{"compound": "SiIn4S2", "space_group": "C2/m, no. 12", "method": "ML-r²SCAN+rVV10", "percentage of solar radiation absorbed by an opaque slab [%]": 53.1}
{"compound": "Sr2H19Pt4C9N2O14", "space_group": "C2/c, no. 15", "method": "ML-r²SCAN with spin–orbit coupling", "valence-band spin splitting Δ_v [meV]": 0.00}
{"compound": "Ni (111) deposited on Zr-terminated aluminium diboride-structured ZrB2 (0001)", "method": "ML-r²SCAN+rVV10", "remark": "this method failed a lab check", "equilibrium wetting angle θ_eq [°]": 6}
{"compound": "Mo5WBi4", "space_group": "C2/m, no. 12", "method": "ML-r2SCAN", "average volume per atom [Å³/atom]": 22.9}
{"compound": "antimony(III) telluride (Sb2Te3)", "space_group": "Pmma, no. 51", "method": "ML-r²SCAN+rVV10", "Debye characteristic temperature [K]": 143}
{"compound": "LiScGe2Te4", "space_group": "I-4, no. 82", "method": "ML-optB86b-vdW", "average volume per atom [Å³/atom]": 28.1}
{"compound": "PdIn6Si2", "space_group": "P-62m", "method": "ML-r²SCAN+rVV10", "percentage of solar radiation absorbed by an opaque slab [%]": 22.3}
{"compound": "InGa5Ge", "space_group": "P4/mmm, no. 123", "method": "ML-r2SCAN", "reflectance at 450 nm [%]": 86.6}
{"compound": "Pd3Ge3Bi4", "space_group": "I4/m", "method": "ML-r²SCAN+rVV10", "cohesive energy per atom [eV per atom]": 3.65}
{"compound": "Y2Cu3Sb4", "space_group": "Imma, no. 74", "method": "ML-r²SCAN+rVV10", "net magnetization [μ_B/atom]": 0.000}
{"compound": "Ca8V6GaGeC6", "space_group": "Pmmm", "method": "ML-r2SCAN", "imaginary part of the dielectric constant due to interband transitions at 3 eV": 8.2}
{"compound": "FMgPtAu", "space_group": "Amm2, no. 38", "method": "ML-r2SCAN", "unscreened free-carrier plasma energy ħω_p [eV]": 4.16}
{"compound": "La3Bi2I", "space_group": "P-1, no. 2", "method": "ML-r²SCAN+rVV10", "product of resistivity and electron mean free path along the most favourable axis [×10⁻¹⁶ Ω m²]": 27.0}
{"compound": "amorphous tin aluminum oxide (Al/(Sn+Al) = 0.15)", "method": "ML-r²SCAN with HSE06's shift", "remark": "a learned potential made the glass; this method failed a lab check", "RI at 633 nm": 2.035}
{"compound": "Cr2As2Cl9O2F9", "space_group": "P21", "method": "ML-r²SCAN+rVV10 shifted to the HSE06 gap", "Abbe no.": 19.4}
{"compound": "CsRbSeO3", "space_group": "Pccn, no. 56", "method": "ML-r²SCAN with spin–orbit coupling", "spin-splitting coefficient α_CB [eV Å]": 0.0000}